{"compound": "RbTb2CuSe4", "space_group": "Cmcm", "method": "ML-r2SCAN meta-GGA", "remark": "4f levels left out", "estimated band-gap energy [eV]": 1.1}
{"compound": "ScSiO₂N", "space_group": "Pna2₁, no. 33", "method": "ML-r2SCAN meta-GGA", "estimated band-gap energy [eV]": 4.0}
{"compound": "PdTl₃Br₃Cl₂", "space_group": "C2, no. 5", "method": "ML-r²SCAN+rVV10", "estimated band-gap energy [eV]": 1.0}
{"compound": "TiSn₃O₈", "space_group": "R-3m, no. 166", "method": "ML-r²SCAN+rVV10", "estimated band-gap energy [eV]": 2.6}